Task: estimate the ML-r²SCAN result for rhombohedral Cr3Mg2DyS8 (#166).
Answer: optical dielectric constant 6.56

Q: What does ML-HSE06 give for orthorhombic CdCs4AsP (#43)?
A: The optical dielectric constant is 5.30.